Estimates, from a fitted model

For each compound: ML-estimated room-temperature resistivity [μΩ·cm]; ML-estimated θ_D [K]; ML-estimated thermal conductivity κ [W/(m K)]; ML-estimated melting point [kelvins]; ML-estimated Young's modulus [GPa]
barium ruthenium selenide (BaRu2Se2) = 159 230 5.9 1597 83
zirconium ruthenium oxide (Zr4Ru2O) = 198 260 3.43 1862 153
NiBiAs = 38.8 220 20.9 970 97
tantalum fluoride (TaF) = 61 250 18.0 1475 127
hafnium tin sulfide (HfSnS) = 39.9 320 22.0 1741 162
LuSiPt = 50.1 270 17.4 2096 176
Co2LuO2C = 151 370 4.14 1650 183
lanthanum hafnium antimonide (LaHf2Sb2) = 80 210 11.2 2188 109